Within ML-r²SCAN+rVV10, ThRu4As10P2 (C2/m) (temperature: 300) is found to have a directionally averaged lattice thermal conductivity κ_l at 300 K for a monoisotopic composition (Peierls–Boltzmann equation, r2SCAN) of 5.0 W/(m·K). Within ML-r2SCAN, SbO2 (antimony tetroxide) (C2/c) (at 300 K) is found to have a monoisotopic lattice thermal conductivity of 9.9 W/(m·K). SiB4O8 (P4_2/nmc) was studied in ML-r2SCAN, where its directionally averaged lattice thermal conductivity κ_l at 300 K for a monoisotopic composition (Peierls–Boltzmann equation, r2SCAN) equals 60 W/(m·K). KCuHfSe2S (P-1) (at 300 K) was studied in ML-r2SCAN, where its monoisotopic lattice thermal conductivity equals 1.61 W/(m·K). Within ML-r2SCAN, Sc4HfSi2O12 (Cm) is found to have a directionally averaged lattice thermal conductivity κ_l at 300 K for a monoisotopic composition (Peierls–Boltzmann equation, r2SCAN) of 7.3 W/(m·K). Within ML-r2SCAN, ZnTa2N4 (Pmn2_1) (at 300 K) is found to have a monoisotopic lattice thermal conductivity of 8.7 W/(m·K). Within ML-r²SCAN+rVV10, Ag2CdZn3Ga2Te8 (P-1) (temperature: 300) is found to have a directionally averaged lattice thermal conductivity κ_l at 300 K for a monoisotopic composition (Peierls–Boltzmann equation, r2SCAN) of 2.27 W/(m·K). Within ML-r2SCAN, Na2BaCuP2O8 (Cmcm) (at 300 K) is found to have a monoisotopic lattice thermal conductivity of 1.89 W/(m·K). Li2Ba2USe5 (C2/m) (temperature: 300) was studied in ML-r²SCAN+rVV10, where its directionally averaged lattice thermal conductivity κ_l at 300 K for a monoisotopic composition (Peierls–Boltzmann equation, r2SCAN) equals 2.31 W/(m·K). La(SO4)Cl (P2_1/c) (at 300 K) was studied in ML-r2SCAN, where its monoisotopic lattice thermal conductivity equals 1.07 W/(m·K). Al2SiS (I-42d) was studied in ML-r2SCAN, where its directionally averaged lattice thermal conductivity κ_l at 300 K for a monoisotopic composition (Peierls–Boltzmann equation, r2SCAN) equals 22.9 W/(m·K). Within ML-r²SCAN+rVV10, C12H25NO5 (P1) (at 300 K) is found to have a monoisotopic lattice thermal conductivity of 1.51 W/(m·K). CaHgOS (R3m) was studied in ML-r2SCAN, where its directionally averaged lattice thermal conductivity κ_l at 300 K for a monoisotopic composition (Peierls–Boltzmann equation, r2SCAN) equals 3.9 W/(m·K). BeS (beryllium sulfide) (P6_3mc) was studied in ML-r2SCAN, where its directionally averaged lattice thermal conductivity κ_l at 300 K for a monoisotopic composition (Peierls–Boltzmann equation, r2SCAN) equals 141 W/(m·K). Within ML-r2SCAN, Be4ZnSe5 (I4/m) (temperature: 300) is found to have a directionally averaged lattice thermal conductivity κ_l at 300 K for a monoisotopic composition (Peierls–Boltzmann equation, r2SCAN) of 4.6 W/(m·K). Within ML-r2SCAN, LaSc3V12O36 (Cmme) (at 300 K) is found to have a monoisotopic lattice thermal conductivity of 1.52 W/(m·K). Within ML-r²SCAN+rVV10, Pb7Bi4Se13 (P-1) is found to have a directionally averaged lattice thermal conductivity κ_l at 300 K for a monoisotopic composition (Peierls–Boltzmann equation, r2SCAN) of 0.62 W/(m·K). Within ML-r2SCAN, ScLu3Ga6O12N2 (P3m1) (temperature: 300) is found to have a directionally averaged lattice thermal conductivity κ_l at 300 K for a monoisotopic composition (Peierls–Boltzmann equation, r2SCAN) of 12.0 W/(m·K). Within ML-r²SCAN+rVV10, B-type thulium disilicate is found to have a directionally averaged lattice thermal conductivity κ_l at 300 K for a monoisotopic composition (Peierls–Boltzmann equation, r2SCAN) of 2.34 W/(m·K). AgCa3InS5 (C2221) (temperature: 300) was studied in ML-r2SCAN, where its directionally averaged lattice thermal conductivity κ_l at 300 K for a monoisotopic composition (Peierls–Boltzmann equation, r2SCAN) equals 1.04 W/(m·K). Within ML-r²SCAN+U, SrLa3O(PO4)3 (P2_1/m) (at 300 K) is found to have a monoisotopic lattice thermal conductivity of 1.60 W/(m·K). MgScZr2O5N (P1) (at 300 K) was studied in ML-r2SCAN, where its monoisotopic lattice thermal conductivity equals 8.2 W/(m·K). Li3PSe4 (lithium tetraselenophosphate) (I4/mmm) was studied in ML-r²SCAN+rVV10, where its directionally averaged lattice thermal conductivity κ_l at 300 K for a monoisotopic composition (Peierls–Boltzmann equation, r2SCAN) equals 1.59 W/(m·K). CdBa2Se3 (Cc) was studied in ML-r2SCAN, where its directionally averaged lattice thermal conductivity κ_l at 300 K for a monoisotopic composition (Peierls–Boltzmann equation, r2SCAN) equals 0.92 W/(m·K).